Surrogate-model predictions for real and hypothetical materials (not first-principles results)

ML-r2SCAN predicts that LiYFeH6 (P3m1) has a m_e* of 1.09 m_0.
ML-r²SCAN+U predicts that Cd2 Co3 F17 La1 (C2/c, monoclinic) has a m_e* of 42 m_0.
ML-r²SCAN+U predicts that hexagonal strontium cobaltate has a m_e* of 7.8 m_0.
ML-r2SCAN gives Al1 O6 Pa1 Si1 (P-31c, trigonal) a m_e* of 23.7 m_0.
ML-r2SCAN gives Sr3ZnAs2O9 (Pna21) a m_e* of 0.46 m_0.
ML-r²SCAN+rVV10 gives As1 Er4 In4 P7 Se24 (P-1, triclinic) a m_e* of 1.45 m_0.
ML-r²SCAN+U predicts that TiV2O6 (I4/mmm) has a m_e* of 1.31 m_0.
ML-r2SCAN gives Ba1 Cu3 Hf1 S2 Se3 Tl1 (Cmcm, orthorhombic) a m_e* of 0.70 m_0.
ML-r²SCAN+U gives Hf11 O24 Pd1 (P1, triclinic) a m_e* of 11.5 m_0.
ML-r²SCAN+rVV10 gives GaIn4As5 (Imm2) a m_e* of 0.050 m_0.
ML-r2SCAN predicts that Ga3 La1 O7 Sr1 (Cmm2, orthorhombic) has a m_e* of 0.42 m_0.
ML-r2SCAN predicts that Bi8 S27 Y10 (P1, triclinic) has a m_e* of 1.15 m_0.
ML-r2SCAN predicts that BaNd6H2Si3B6O26 (P6mm) has a m_e* of 2.18 m_0.
ML-r²SCAN+rVV10 predicts that Cd1 K1 Se2 Te1 Tl1 (Cc, monoclinic) has a m_e* of 0.249 m_0.
ML-HSE06 with spin-orbit coupling where it matters, over all directions predicts that Ba3Pr2Sm2Cd3S12 (Pna21) (carriers: electrons) has a m_e* of 0.71 m_0.
ML-r2SCAN predicts that Ga7 Mn1 O28 Si8 (P1, triclinic) has a m_e* of 22.3 m_0.
ML-HSE06 with spin-orbit coupling where it matters, over all directions gives Al4 O12 Pt3 (P-1, triclinic) a m_e* of 1.78 m_0.
ML-r2SCAN gives Au1 C12 F23 (P1, triclinic) a m_e* of 5.8 m_0.
ML-r²SCAN+rVV10 predicts that Cl12 Eu1 La6 S1 (P-1, triclinic) has a m_e* of 4.5 m_0.
ML-r2SCAN gives As2 Fr2 O8 Th1 (P2₁/c, monoclinic) a m_e* of 0.47 m_0.
ML-r2SCAN predicts that potassium trifluorostannate(II) (KSnF₃) (Pnma, orthorhombic) has a m_e* of 1.10 m_0.
ML-r2SCAN predicts that CaSi2Ge2O9 (P21) has a m_e* of 0.51 m_0.
ML-r2SCAN gives Bi2 Na2 Se7 (C2/c, monoclinic) a m_e* of 0.39 m_0.
ML-r2SCAN gives K1 Na2 O4 P1 (P2₁/c, monoclinic) a m_e* of 0.51 m_0.
ML-r2SCAN predicts that BaZnF4 (I41/amd) has a m_e* of 0.58 m_0.
ML-r2SCAN gives Bi3 In1 O18 Si6 (P3, trigonal) a m_e* of 1.02 m_0.
ML-r2SCAN predicts that As2 Dy1 O9 Pb2 V1 (P2₁/c, monoclinic) has a m_e* of 13.6 m_0.
ML-r2SCAN predicts that Dy2 Hf1 O5 (Cmcm, orthorhombic) has a m_e* of 0.51 m_0.
ML-r2SCAN predicts that LiVO3 (Cm) has a m_e* of 6.2 m_0.
ML-r2SCAN gives BaCo2S3 (Cmcm) a m_e* of 1.71 m_0.
ML-r²SCAN+U+rVV10 predicts that F6 In1 Mg1 Sn1 (P-1, triclinic) has a m_e* of 0.95 m_0.
ML-r2SCAN gives NaSi2N3 (P61) a m_e* of 0.45 m_0.